Machine-learning estimates, not calculations

Within ML-r²SCAN+rVV10, orthorhombic Ru₂Si(010) on rhombohedral BiAlO₃(112̄0) (remark: this method failed a lab check: work of separation) is found to have an interface separation energy of 2.39 J m⁻².
monoclinic MoO₂(010) on β-Ta₂N(101̄0) was studied in ML-r²SCAN+rVV10, where its interface separation energy equals 3.16 J m⁻².